# Learned estimates of DFT results for real and hypothetical materials (not first-principles results)

We ran ML-r²SCAN on Cu₆Co₂Zn₄Ba₃Si₄ in F4̄3m and found that its free-carrier plasma frequency is 2.29 eV.